To the reader: each result here is what a machine-learned model estimates the named functional would give, not a calculation or measurement. Some random noise has been added.

In ML-r2SCAN, the segregation energy (dopant energy at the best interface site minus that inside the semiconductor) associated with Cu at an interstitial site at the boundary between Si(111) and a film of NbB (relaxed from COD 1511254) (remark: an idealized interface) is about -1.71 eV.
Method: ML-r2SCAN; property: dopant segregation energy; structure: the B_i defect at the interface that Ge(110) forms with EuSi2 (ThSi2 type) (remark: an idealized interface); value: -2.8 eV.
Entry for the TiSi2 (C54)/Ge(111) heterointerface hosting interstitial Cu (remark: an idealized interface): ML-r2SCAN segregation energy (dopant energy at the best interface site minus that inside the semiconductor) = -1.2 eV.
[ML-r2SCAN] The segregation energy (dopant energy at the best interface site minus that inside the semiconductor) for an extra Ta atom between lattice sites at the interface of ScNi (relaxed from COD 1523178) on Si(001) (remark: an idealized interface) is -2.1 eV.
System: the Hf3Si2/Si(111) interface with a single Na interstitial (remark: an idealized interface); functional: ML-r2SCAN; segregation energy: -0.6 eV.
With the ML-r2SCAN functional, the dopant segregation energy (best interface site relative to the semiconductor interior, negative if the interface is preferred) for Se on a host lattice site at the interface of Ru2Si on Ge(110) (remark: an idealized interface) works out to -2.5 eV.
Note that the ML-r2SCAN best-site segregation energy (interface minus semiconductor interior) for one Li atom in an interstitial position at the junction of Pd5B2 and Si(111) (remark: an idealized interface) is -0.85 eV.
Within the ML-r2SCAN approximation, the interface segregation energy (referenced to the dopant inside the semiconductor, negative if the best interface site attracts it) for Zn substituting for Si located at the Si(001)/amorphous Zr0.9Al0.1O1.95 boundary (remark: an idealized interface; a learned potential made the glass) takes the value about 0.31 eV.
